Approximate values: calculated results with some random noise added.

Approximate dielectric-dependent hybrid + spin-orbit coupling puts the valence band lineup (KNbO3 measured from Sr0.5Pb0.5HfO3) for the KNbO3/Sr0.5Pb0.5HfO3 heterojunction on KTaO3(001) at -0.88 eV.
What does approximate PBE0 give for the (+2/+3) CTL above the VBM of a N_i-Y_Al pair in wurtzite AlN (P63mc)? 0.6 eV.
For migration of the Ti interstitial in zircon-type HfSiO4 (I41/amd, q=+2, unpaired electrons: 2), approximate r2SCAN gives the migration barrier height along [0 0 1] as 0.40 eV.
Estimated φBp for InN(0001)A covered by W2C(101) (remark: this method failed a lab check: a barrier's change between two metals on one substrate) (approximate r2SCAN+rVV10 with HSE06 band edges): about 1.19 eV.
System: an O_C-Al_C pair in C (Fd-3m); functional: approximate r2SCAN; relative energy of the most stable configuration found at 2.95 Å separation (q = +1, closest pair set to zero): about 2.71 eV.
With approximate HSE06, the binding energy Eb for p-type limit, EF = Ev (energy released on pairing) for a H_i-O_C pair in 4H-SiC is about -0.70 eV.
Approximate PBE0 puts the (-4/-1) CTL above the VBM for Si on Hf's site next to a vacancy of Zr in HfZrO4 (Pc, an ordered alloy) (remark: the host may rearrange around Si_Hf–v_Zr(-1); Si_Hf–v_Zr(-4) may not be converged; Si_Hf–v_Zr can rearrange into a lower defect) at about 1.74 eV.
Our approximate HSE06 + spin-orbit coupling estimate of the valence band lineup (Zn0.6875Cd0.3125Se measured from ZnS0.0625Se0.4375Te0.5) for Zn0.6875Cd0.3125Se/ZnS0.0625Se0.4375Te0.5 on MgS0.4375Se0.5625(001) is -0.52 eV.
If approximate HSE06 is used for diffusion of Zn-site Na via Zn vacancies in wurtzite ZnO (P63mc, q=-3) (remark: The guest and the vacancy have formal charges of one sign, so they may repel, and be kept together only by the definition), the resulting migration energy in the (0 0 1) plane is about 1.02 eV.
